Rough figures, taken from calculations and perturbed at random

| crystal | symmetry | case | method | remark | result |
|---|---|---|---|---|---|
| baddeleyite-type HfO₂ | - | Nb-N pair (Nb_Hf–Nᵢ) | approximate HSE06 | Nb_Hf–N_i can rearrange into a lower defect; N_i can rearrange into a lower defect | binding energy (positive if they attract) (between neutral defects) 2.04 eV |
| β-Ga₂O₃ | C2/m | F-vacancy pair (F_O–V_Ga) | approximate HSE06 | v_Ga can rearrange into a lower defect | binding energy (positive if they attract) (F_O(+1) + v_Ga(0) → F_O–v_Ga(+1)) 0.87 eV |
| α-Al2O3 | R-3c | Cl on O's site next to a vacancy of Al | approximate HSE06 | Cl_O–v_Al can rearrange into a lower defect; v_Al can rearrange into a lower defect | binding energy (positive if they attract) (Cl_O(+1) + v_Al(-1) → Cl_O–v_Al(0)) 3.1 eV |
| α-quartz SiO2 | P3221 | C on O's site next to Ge on Si's site | approximate HSE06 | C_O–Ge_Si can rearrange into a lower defect | binding energy (positive if they attract) (Fermi level at the conduction band's bottom) 0.11 eV |
| monoclinic ZrO2 | P21/c | C on O's site next to C on O's site | approximate HSE06 | a level of C_O–C_O may be missing | binding energy (positive if they attract) (between neutral defects) 4.67 eV |
| zinc-blende SiC | - | vacancy-H pair (V_C–Hᵢ) | approximate HSE06 | the atom fills the vacancy | binding energy (positive if they attract) (v_C(+2) + H_i(+1) → v_C–H_i(+3)) 0.62 eV |
| β-Si₃N₄ | - | Si-vacancy pair (Si_N–V_N) | approximate HSE06 | - | binding energy (positive if they attract) (Si_N(-1) + v_N(-2) → Si_N–v_N(-3)) 1.37 eV |
| HfZrO4 | Pc | C on O's site next to C on O's site, an ordered alloy | approximate HSE06 | a level of C_O–C_O may be missing | binding energy (positive if they attract) (between neutral defects) 4.68 eV |
| c-BN | - | Be-vacancy pair (Be_B–V_N) | approximate HSE06 | Be_B–v_N(-2) has rearranged away from the named sites; v_N can rearrange into a lower defect | binding energy (positive if they attract) (Fermi level at the conduction band's bottom) 0.44 eV |
| wurtzite GaN | P6₃mc | Al-Sn pair (Al_Ga–Sn_Ga) | approximate HSE06 | - | binding energy (positive if they attract) (Fermi level at mid-gap) -0.29 eV |
| bixbyite In₂O₃ | - | N-Si pair (N_O–Si_In) | approximate HSE06 | - | binding energy (positive if they attract) (Fermi level at the conduction band's bottom) 0.66 eV |
| CuAu-I ordered InGaAs₂ | - | S-vacancy pair (S_As–V_As), ordered arrangement of the alloy atoms | approximate HSE06 | - | binding energy (positive if they attract) (S_As(+1) + v_As(+1) + 2 e⁻ → S_As–v_As(0)) 0.37 eV |
| rhombohedral LaAlO₃ | R3̄c | Ca-vacancy pair (Ca_La–V_O) | approximate HSE06 | - | binding energy (positive if they attract) (between neutral defects) 3.85 eV |
| Si-I | - | Ge-Ni pair (Ge_Si–Niᵢ) | approximate HSE06 | Ge_Si–Ni_i(0) is lower with its parts further apart | binding energy (positive if they attract) (Fermi level at the conduction band's bottom) -0.1 eV |
| anatase TiO₂ | I4₁/amd | H-H pair (Hᵢ–Hᵢ) | approximate HSE06 | - | binding energy (positive if they attract) (H_i(+1) + H_i(+1) → H_i–H_i(+2)) 0 eV |
| 2H-MoS₂ | P6₃/mmc | Cl-vacancy pair (Cl_S–V_S) | approximate HSE06 | - | binding energy (positive if they attract) (Fermi level at mid-gap) 0.34 eV |